Estimates from a network trained on simulations.

With ML-r²SCAN+rVV10 with HSE06 band edges, we obtain for cubic Fe(110) on a tetragonal Si3Ge(112) [diamond structure (110)] substrate (remark: this method failed a lab check) an Ec − EF at the interface of 0.36 eV. Calculations on I4/mmm Hf3Te2(001) on Fm-3m ThO2(111) with ML-r²SCAN+rVV10 with HSE06 band edges (remark: this method failed a lab check) yield an Ec − EF at the interface of 3.50 eV. With ML-r²SCAN+rVV10 with HSE06 band edges, we obtain for hexagonal LaGa2(0001) on a tetragonal TeO2(100) substrate (remark: this method failed a lab check) an Ec − EF at the interface of 1.28 eV. Calculations on Pnma Ni2Si(100) on I41/amd TiO2(101) with ML-r²SCAN+rVV10 with HSE06 band edges (remark: this method failed a lab check) yield an Ec − EF at the interface of 0.16 eV. With ML-r²SCAN+rVV10 with HSE06 band edges, we obtain for hexagonal WN(0001) on a cubic RbI(100) substrate (remark: this method failed a lab check) an Ec − EF at the interface of 1.51 eV. With ML-r²SCAN+rVV10 with HSE06 band edges, we obtain for P63/mmc V2AlC(0001) on Pnma SrSnO3(001) (remark: this method failed a lab check) an Ec − EF at the interface of -0.17 eV. With ML-r²SCAN+rVV10 with HSE06 band edges, we obtain for tetragonal CoSn2(101) on an orthorhombic Na2PtO2(001) substrate (remark: this method failed a lab check) an Ec − EF at the interface of 2.06 eV. With ML-r²SCAN+rVV10 with HSE06 band edges, we obtain for I4/mmm ZrH2(101) on P4/nmm NdSF(001) (remark: this method failed a lab check; 4f levels left out) an Ec − EF at the interface of -0.29 eV.